Surrogate-model predictions for known or invented materials (not simulated directly)

With ML-r2SCAN+rVV10, we obtain for glassy Al0.66Hf0.34O1.153N0.344 (remark: a learned potential made the glass) an elastic modulus (E) of 166 GPa.
With ML-r2SCAN+rVV10, we obtain for CuAu(101) in contact with WSi2(110) (remark: this method failed a lab check) an interfacial work of separation of 2.81 J m⁻².
With ML-r2SCAN+rVV10, we obtain for PtTe2 monolayer supported on NiAl(110) an unrelaxed work of adhesion of 1.08 J m⁻².
Calculations on a CuRuZn2(401) slab [Cmmm, orthorhombic] with ML-r2SCAN meta-GGA yield a meta-GGA (r2SCAN) adsorption energy for *Cl of -1.32 eV.
With ML-r2SCAN meta-GGA, we obtain for WNi4/CdTe(110) an energy per unit interface area of 1.25 J m⁻².
Calculations on glassy (La2O3)0.373(Al2O3)0.214(HfO2)0.27(TiO2)0.143 with ML-r2SCAN with HSE06's shift (remark: a learned potential made the glass; this method failed a lab check) yield a predicted Tauc band gap of 4.81 eV.
Calculations on amorphous Hf35Ti28B19W18 oxide with ML-r2SCAN meta-GGA (remark: a learned potential made the glass) yield a zero-frequency dielectric constant of 14.9.
With ML-r2SCAN+U, we obtain for AgCaPbF6 [P3, trigonal] a ΔEf of -2.71 eV/atom.
Calculations on a Ti6Al4C7(10-11) slab [P-6m2, hexagonal] with ML-RPBE yield a RPBE Ead(OH) of -1.68 eV.
With ML-r2SCAN+rVV10, we obtain for Ba5N2Se2 [C2/m] (remark: without LO-TO splitting) a top zone-centre optical mode of 387 cm-1.
Calculations on a Fr3Sb2I9(0001) slab [P-3m1, trigonal] with ML-r2SCAN meta-GGA yield a VBM depth below vacuum of 5.61 eV.
Calculations on an Ag(110) (Fm-3m)/SrIn2O4(100) (Pnma) Schottky contact with ML-r2SCAN+rVV10 with HSE06 band edges (remark: this method failed a lab check) yield a ΦBn of 0.81 eV.